Approximate values from a learned model for possibly hypothetical materials (not simulated directly)

We ran ML-r2SCAN meta-GGA on Ca1 O7 Sr1 V2 [#2] and found that its electronic contribution to the polarizability is 17.0 Å³ per formula unit.
When Sc2S3 (scandium(III) sulfide) [#62] is calculated with ML-r2SCAN meta-GGA, the electronic contribution to the polarizability is 16.5 Å³ per formula unit.
When Hf2 Se6 Si1 [#4] is calculated with ML-r2SCAN and r2SCAN+rVV10, the electronic contribution to the polarizability is 38.8 Å³ per formula unit.
We ran ML-HSE06 hybrid DFT on Ac1 Bi2 La1 Ni4 O12 [#146] and found that its electronic contribution to the polarizability is 34.3 Å³ per formula unit.
We ran ML-HSE06 hybrid DFT on Cs1 Cu1 Se2 [#122] and found that its electronic contribution to the polarizability is 18.7 Å³ per formula unit.
We ran ML-r2SCAN and r2SCAN+rVV10 on S4 Se3 Si2 Sr4 Te1 [#2] and found that its electronic contribution to the polarizability is 48.3 Å³ per formula unit.
When B1 Mo1 O9 Tb3 [#173] is calculated with ML-HSE06 hybrid DFT, the electronic contribution to the polarizability is 19.4 Å³ per formula unit.
When Na3Ti2VSe6 [P21] is calculated with ML-HSE06 hybrid DFT, the electronic contribution to the polarizability is 41.0 Å³ per formula unit.
When Bi2 O6 Pt1 Zn1 [#141] is calculated with ML-r2SCAN meta-GGA, the electronic contribution to the polarizability is 21.6 Å³ per formula unit.
We ran ML-r2SCAN meta-GGA on Lu1 Mg1 O6 Sn1 Y1 [#4] and found that its electronic contribution to the polarizability is 13.8 Å³ per formula unit.
When Sc2(CN2)3 (scandium carbodiimide) [#167] is calculated with ML-r2SCAN meta-GGA, the electronic contribution to the polarizability is 18.3 Å³ per formula unit.
When BaSrTeS [R3m] is calculated with ML-HSE06 hybrid DFT, the electronic contribution to the polarizability is 18.9 Å³ per formula unit.
We ran ML-HSE06 hybrid DFT on La2 Mg17 O20 [#63] and found that its electronic contribution to the polarizability is 41.6 Å³ per formula unit.
We ran ML-r2SCAN meta-GGA on AgBePS4 [Pna21] and found that its electronic contribution to the polarizability is 19.7 Å³ per formula unit.
When Hf1 Na2 Te3 [#148] is calculated with ML-HSE06 hybrid DFT, the electronic contribution to the polarizability is 28.8 Å³ per formula unit.
When kesterite Ag2ZnSiS4 is calculated with ML-r2SCAN and r2SCAN+rVV10, the electronic contribution to the polarizability is 24.2 Å³ per formula unit.
When Fe2 H1 O3 [#1] is calculated with ML-r2SCAN+U+rVV10 and HSE06, the electronic contribution to the polarizability is 8.1 Å³ per formula unit.
When Ca2Sb2O7 (calcium pyroantimonate) [#15] is calculated with ML-r2SCAN meta-GGA, the electronic contribution to the polarizability is 16.1 Å³ per formula unit.
We ran ML-HSE06 hybrid DFT on F12 Hf1 Mg2 Pt1 [#143] and found that its electronic contribution to the polarizability is 14.1 Å³ per formula unit.
We ran ML-r2SCAN and HSE06 on Ca3 Gd2 La2 S9 [#146] and found that its electronic contribution to the polarizability is 55.7 Å³ per formula unit.
We ran ML-r2SCAN meta-GGA on Cu1 Ga1 Hg4 Zn2 [#121] and found that its electronic contribution to the polarizability is 23.1 Å³ per formula unit.
When PbTeO3 (lead tellurite) [#11] is calculated with ML-r2SCAN meta-GGA, the electronic contribution to the polarizability is 11.7 Å³ per formula unit.
We ran ML-r2SCAN meta-GGA on As3 Ca2 P1 Sn2 [#5] and found that its electronic contribution to the polarizability is 40.3 Å³ per formula unit.
When Bi3 Cr2 Mn2 O19 Sb3 [#7] is calculated with ML-HSE06 hybrid DFT, the electronic contribution to the polarizability is 43.4 Å³ per formula unit.